Crystal & Symmetry & Case & Functional & Result \\
\hline
Sn4TaN4 & I4/m & (001) surface & ML-RPBE & oxygen adsorption energy calculated with the RPBE functional 0.29 eV \\
Nb3Mn3C & Fd-3m & (111) surface & ML-RPBE & sulfur adsorption energy calculated with the RPBE functional -3.23 eV \\
Ac$_{3}$Sb & P4$_{2}$/n & (001) facet & ML-RPBE & *OH adsorption energy ΔE from RPBE -2.19 eV \\
Ir20Se19 & P1 & (110) surface & ML-r2SCAN & DFT-r2SCAN adsorption energy of atomic hydrogen -0.58 eV \\
TiFeSi & Amm2 & (111) facet & ML-RPBE & nitrogen adsorption energy calculated with the RPBE functional -1.50 eV \\
VWCu & P4/nmm & (001) facet & ML-BEEF-vdW, on RPBE's structures & ΔE$_{ads}$ of H* (DFT, BEEF-vdW) -0.34 eV \\
CsPa$_{6}$Te$_{2}$ & I4/mmm & (001) facet & ML-RPBE & *OH adsorption energy ΔE from RPBE -0.90 eV \\
La5Rh2Ge & I4/mcm & (312) surface & an ML model of the study of adsorption in HSE06 (starting from r2SCAN's structures) & HSE06 ΔE$_{ads}$(O) -3.06 eV \\
ScHfNb & P4/nmm & (100) surface & ML-RPBE & oxygen adsorption energy calculated with the RPBE functional -3.21 eV \\
MgPd3In2 & P212121 & (011) surface & an ML model of the study of adsorption in HSE06 (starting from r2SCAN's structures) & ΔE$_{ads}$(CO) at the HSE06 level -0.98 eV \\
Fe3O3(AsO4) & R3m & (11-20) surface & ML-r2SCAN & ΔE$_{ads}$(NH$_{3}$) at the r²SCAN level -1.58 eV \\
Ba$_{2}$MgSnS$_{5}$ & Cmc2$_{1}$ & (110) facet & an ML model of the study of adsorption in HSE06+D4 (starting from r2SCAN's structures) & H adsorption energy (HSE06+D4) 0.19 eV \\
Sr$_{2}$GeSi & P2$_{1}$/m & (10$\bar{2}$) facet & an ML model of the study of adsorption in HSE06+D4 (starting from r2SCAN's structures) & F adsorption energy (HSE06+D4) -2.69 eV \\
CaNb2CN2 & P-3m1 & (11-20) surface & ML-RPBE & *CH$_{3}$ adsorption energy ΔE from RPBE 0.36 eV \\
Mn$_{11}$Co$_{3}$Au$_{6}$ & P4mm & (001) facet & ML-RPBE & *CO adsorption energy ΔE from RPBE -0.70 eV \\
Ni$_{2}$HfSi & P6$_{3}$/mmc & (0001) facet & an ML model of the study of adsorption in HSE06+D4 (starting from r2SCAN's structures) & ΔE$_{ads}$(OH) at the HSE06-D4 level -2.53 eV \\
Na3Os2Sb5 & R-3m & (0001) surface & ML-r2SCAN & DFT-r2SCAN adsorption energy of atomic fluorine -1.18 eV \\
Ca$_{2}$Ir$_{7}$AlGa$_{3}$ & I$\bar{4}$m2 & (116) facet & an ML model of the study of adsorption in HSE06 (starting from r2SCAN's structures) & HSE06 ΔE$_{ads}$(S) -2.32 eV \\
Sr$_{4}$Rh$_{3}$Ni & Pmm2 & (001) facet & ML-r2SCAN & ΔE$_{ads}$(CO) at the r²SCAN level -1.96 eV \\
Zn3BeTe4 & P-43m & (100) surface & an ML model of the study of adsorption in HSE06+D4 (starting from r2SCAN's structures) & H adsorption energy (HSE06+D4) 1.39 eV \\
ZrPdGa & P$\bar{6}$2m & (30$\bar{3}$2) facet & ML-r2SCAN & DFT-r2SCAN adsorption energy of atomic fluorine -2.42 eV \\
NaFe$_{6}$Ge$_{5}$ & R$\bar{3}$m & (0001) facet & ML-RPBE & hydrogen adsorption energy calculated with the RPBE functional -0.62 eV \\
TiNb$_{3}$S$_{6}$ & P6$_{3}$/mcm & (0001) facet & ML-RPBE & nitrogen adsorption energy calculated with the RPBE functional -0.68 eV \\
Ta$_{3}$Co$_{5}$ & Cmcm & (021) facet & ML-r2SCAN & ΔE$_{ads}$(OOH) at the r²SCAN level 1.69 eV \\